Surrogate-model predictions

| formula | symmetry | system | functional | remark | result |
|---|---|---|---|---|---|
| monoclinic ZrO2 | - | complex formed by a copper atom occupying a zirconium lattice site and a scandium atom occupying a zirconium lattice site | ML-estimated HSE06 | - | binding energy (positive if they attract) (Cu_Zr(-1) + Sc_Zr(-1) → Cu_Zr–Sc_Zr(-2)) 0.1 eV |
| rutile SnO2 | No. 136 | complex formed by a missing oxygen atom and a cobalt interstitial defect | estimated HSE06 | - | binding energy (positive if they attract) (between neutral defects) 0.71 eV |
| bulk 2H-WSe2 | No. 194 | arsenic hopping between interstitial positions, charge state +3 | ML-predicted r2SCAN | - | migration barrier 1.43 eV |
| alpha-SnO | No. 129 | complex formed by a carbon atom occupying an oxygen lattice site and a gallium atom occupying a tin lattice site | ML-HSE06 | - | binding energy (positive if they attract) (Fermi level at mid-gap) 1.46 eV |
| beta-Si3N4 | P63/m | C on Si's site next to interstitial C | estimated HSE06 | shallow levels aren't counted | transition level above valence band (-1/-2) 3.8 eV |
| alpha-quartz SiO2 | No. 154 | complex formed by an arsenic atom occupying a silicon lattice site and a copper atom occupying a silicon lattice site | surrogate HSE06 | - | binding energy (positive if they attract) (As_Si(+1) + Cu_Si(0) → As_Si–Cu_Si(+1)) 0.7 eV |
| wurtzite AlN | - | complex formed by a carbon atom occupying an aluminum lattice site and a carbon atom occupying a nitrogen lattice site | estimated HSE06 | - | binding energy (positive if they attract) (C_Al(+1) + C_N(0) → C_Al–C_N(+1)) 2 eV |
| α-quartz GeO2 | No. 152 | carbon hopping between interstitial positions, charge state -2 | estimated HSE06 | - | migration barrier 1.83 eV |
| cubic In2O3 | - | complex formed by a zirconium atom occupying an indium lattice site and a chlorine interstitial defect | ML-predicted HSE06 | - | binding energy (positive if they attract) (Fermi level at the host's own trapped hole's level) -0.17 eV |
| zircon-type HfSiO4 | - | complex formed by a carbon atom occupying a silicon lattice site and a lanthanum atom occupying a hafnium lattice site | estimated HSE06 | shallow levels aren't counted | transition level above valence band (+2/+1) 0.16 eV |
| zinc-blende ZnS | F-43m | Ti on Zn's site next to a vacancy of S | ML-predicted HSE06 | - | binding energy (positive if they attract) (Ti_Zn(+2) + v_S(0) → Ti_Zn–v_S(+2)) 0.52 eV |
| α-Al2O3 | - | complex formed by an iron atom occupying an aluminum lattice site and a missing aluminum atom | ML-HSE06 | - | binding energy (positive if they attract) (Fe_Al(+1) + v_Al(0) → Fe_Al–v_Al(+1)) 0.88 eV |